ML estimates for known or invented materials (not simulated directly)

| Crystal | Symmetry | System | Method | Remark | Result |
|---|---|---|---|---|---|
| Ge (001)–TiNi interface | - | - | ML-r²SCAN with HSE06 band edges | this method failed a lab check | E_c − E_F at the interface 0.43 eV |
| CsBaI3 | P-1, no. 2 | - | ML-r²SCAN+rVV10 | without LO-TO splitting | ω_max(Γ) 120 1/cm |
| HfSbRu2 | Fm-3m | - | ML-r2SCAN | - | G 63 GPa |
| Cl2O3 (dichlorine trioxide) | P-1, no. 2 | - | ML-r²SCAN+rVV10 | - | compression modulus 12.7 GPa |
| a-Co55Si28H12O5 (2.879 g/cm3) | - | - | ML-r²SCAN+rVV10 | a learned potential made the glass | E 266 GPa |
| Zr3Cd/a-ZrO2 | - | - | ML-r2SCAN | a learned potential made the glass; this method failed a lab check | eWF 3.69 eV |
| Ra2LaAlS5 | P-43n | - | ML-HSE06 | - | electronic dielectric constant 4.93 |
| a-Ge36Si35Te24Zr5 | - | - | ML-r²SCAN with HSE06's shift | a learned potential made the glass; this method failed a lab check | predicted E_Tauc 0.68 eV |
| Li2NiP2O7 | P2_1, no. 4 | - | ML-HSE06 | - | predicted band gap 5.68 eV |
| film of K3P (0001) on YF3 (010) | - | - | ML-r²SCAN+rVV10 with HSE06 band edges | - | band offset VBM(K3P) − VBM(YF3) 7.04 eV |
| BAs (001)–Na interface | - | - | ML-r2SCAN | - | interfacial energy γ -0.60 J/m² |
| Cs2MgBr4 | Pnma, no. 62 | - | ML-r²SCAN+U+rVV10 | - | m_e* 0.35 m0 |
| monolayer SnO on VSe2 | - | - | ML-r²SCAN+rVV10 | - | unrelaxed work of separation W_sep 0.24 J/m² |
| C2H10MoN2O10W2 | C2/c, no. 15 | - | ML-r²SCAN+U+rVV10 | - | m_e* 7.3 m0 |
| In4Co4W7O29(SeO3) | P1, no. 1 | (110) surface | ML-r2SCAN | - | surface energy per unit area 0.62 J/m² |
| Pm-3m TmMg(100) on F-43m InP(100) | - | - | ML-r²SCAN+rVV10 | this method failed a lab check | W_sep 3.38 J/m² |
| GaP/GaAs0.0625P0.9375 heterostructure, coherently strained to (110)-oriented GaAs | - | - | ML-HSE06 with spin–orbit coupling | this method failed a lab check | band offset VBM(GaP) − VBM(GaAs0.0625P0.9375) -0.03 eV |
| single-layer GaTe/Ta (110) | - | - | ML-r²SCAN+rVV10 | - | unrelaxed work of separation W_sep 1.58 J/m² |
| Pnnm CuSe2(010) on Ibam SiS2(110) | - | - | ML-r²SCAN+rVV10 with HSE06 band edges | this method failed a lab check | E_c − E_F at the interface 2.04 eV |
| Fm-3m Co2FeAl(100) on Fd-3m Ge(100), fit 3 | - | - | ML-r²SCAN+rVV10 with HSE06 band edges | this method failed a lab check | E_c − E_F at the interface 0.59 eV |
| Ca3Zn3Te2O12 garnet | - | substitutional Li on the Ca site | ML-DD-RSH-CAM | further charges may be stable | acceptor level (-1/0) above E_v 2.16 eV |
| film of BaMg2As2 (10-11) on tetragonal ZrO2 (100) | - | - | ML-r²SCAN+rVV10 with HSE06 band edges | - | band offset VBM(BaMg2As2) − VBM(ZrO2) 3.50 eV |
| K4Dy3BiS8 | R-3m, no. 166 | - | ML-HSEsol | - | electronic dielectric constant 4.96 |
| SrGa2O4 (strontium gallate) | P4_122, no. 91 | interstitial O, at the defect's most favorable μ limit | ML-r²SCAN with HSE06 band edges | further charges may be stable | ΔH_f (E_F = E_VBM + E_g/2) 2.28 eV |